crystal  symmetry  case  method  remark  result
Ba4AgAuO6  Cmcm  N on O's site  ML-r2SCAN with HSE06 band edges  further charges may be stable  transition level ε(1+/0) measured from the VBM 0.76 eV
Nb₂VAuN  No. 123  -  ML-r2SCAN, from the Fermi surface  -  mean plasma energy ħω_p 3.44 eV
Sc₃In/germanium(111)  -  -  ML-r2SCAN with HSE06 band edges  this method failed a lab check  electron barrier height 0.37 eV
Pm-3m LuMg(100) on I-42d AgGaTe2(101)  -  -  ML-r2SCAN+rVV10  this method failed a lab check  interface separation energy 2.46 J/m2
Rb₂KAlF₆  No. 225  -  ML-r2SCAN  -  formation energy per atom -3.46 eV per atom
bilayer NbOsSe4  -  -  ML-r2SCAN+rVV10  this method failed a lab check  separation work 0.366 J/m2
MgSnS₃  No. 36  -  ML-r2SCAN+rVV10, without spin-orbit coupling, over all directions  -  CBM effective mass 0.45 m_e
BaAgSb  No. 194  -  ML-HSE06  -  high-frequency relative permittivity 11.6